Surrogate-model predictions

C2/m Ni3Sn4(100) on P-3m1 Ge2As2Te5(0001) / ML-r2SCAN+rVV10 (remark: this method failed a lab check: work of separation) / work of separation: 1.2 J/m²
Ni3Si(111) on Ta5Si3(110) / ML-r2SCAN+rVV10 / work of separation: 4.5 J/m²